Estimates for ideal, clean interfaces

Calculations on the TmMg(110) (Pm-3m)/ScAl3(100) (Pm-3m) interface with ML-predicted r²SCAN+rVV10 yield an interfacial work of separation of 2.4 J/m2.
Calculations on the ThP(100) (Fm-3m)/ZrW2(100) (Fd-3m) interface with ML-predicted r²SCAN+rVV10 yield an interfacial work of separation of 2.88 J/m2.
With ML-predicted r²SCAN+rVV10, we obtain for the CuGaSe2(101) (I-42d)/BaMgF4(010) (Cmc21) interface an interfacial work of separation of 0.26 J/m2.
Calculations on the YMg(111) (Pm-3m)/LaTe(100) (Fm-3m) interface with ML-predicted r²SCAN+rVV10 yield an interfacial work of separation of 1.2 J/m2.